crystal	symmetry	theory	interband contribution to ε2 at 1 eV
IrHf2F	P21/m, no. 11	ML-DFT-r2SCAN	19.6
BaHfFe8AuN2	I-42m	ML-DFT-r2SCAN	32.3
Sc2InAl	P4/mmm	ML-DFT-r2SCAN	25.0
Cu4Rh3TiLa2	P-4m2, no. 115	ML-DFT-r2SCAN	35.2
MgSn2Hf	P4/mmm, no. 123	ML-DFT-r2SCAN	35.1
Na4Bi3	I4/mmm	ML-DFT-r2SCAN	6.8
Sc6NS2	P21/c	ML-DFT-r2SCAN	23.7
Pt7Pd4MgGdCa2	P6/mmm, no. 191	ML-DFT-r2SCAN	37.9
SrLa2Ge6	P6/mmm	ML-DFT-r2SCAN	38.8
RuOsMo10Ni8	P4/mmm, no. 123	ML-DFT-r2SCAN	64
Sn4Mn2Sr3	C2/m, no. 12	ML-DFT-r2SCAN	14.0
La3Zr7Rh4	C2/m	ML-DFT-r2SCAN	43.5
Tb3S2	R-3c, no. 167	ML-DFT-r2SCAN	24.4
In7Au3Pr	R-3c, no. 167	ML-DFT-r2SCAN	52.8
MoZrHfC3	P-4, no. 81	ML-DFT-r2SCAN	34.8
Si2P3	I4/mmm, no. 139	ML-DFT-r2SCAN	2.12
V9Au2	C2/m	ML-DFT-r2SCAN	59
AuNi3La2Si4	P-4m2, no. 115	ML-DFT-r2SCAN	22.9
PdPtCu	P-6m2	ML-r2SCAN+rVV10	43.0
Ni4BaAs3	P4/mmm, no. 123	ML-DFT-r2SCAN	27.4
In2Sc4O	P21/m, no. 11	ML-DFT-r2SCAN	32.1
CsPt2Ge2	Imma	ML-DFT-r2SCAN	7.6
InAs2Se3	P-3m1, no. 164	ML-r2SCAN+rVV10	4.74
InCu5Y6	Cmmm, no. 65	ML-DFT-r2SCAN	27.0
Pt2In3	P-3m1	ML-DFT-r2SCAN	14.7
Ga3AuAg	P21/m, no. 11	ML-DFT-r2SCAN	64
Al4Pt3PdYb2	P-4m2, no. 115	ML-DFT-r2SCAN	45.7
PtAg3Sr2	Pmc21, no. 26	ML-DFT-r2SCAN	21.8
Cu3RhHf4	Pmm2, no. 25	ML-DFT-r2SCAN	45.5
Zn8La	P-4m2, no. 115	ML-DFT-r2SCAN	45.7
ZrWB3	Cmcm	ML-DFT-r2SCAN	37.8
MgPd5Au2	Pbam	ML-DFT-r2SCAN	40.1